ML estimates for materials that may not exist (not first-principles results)

We ran ML-DFT-HSE06 on F on S's site in AsS2 (space group C2) (remark: further charges may be stable) and found that its acceptor ionization energy (0/−1) is 1.49 eV.
We ran ML-DFT-HSE06 on O-site P in ordered Mg₀.₅Cd₀.₅O (space group Cm, monoclinic) (remark: further charges may be stable) and found that its acceptor ionization energy (0/−1) is 2.19 eV.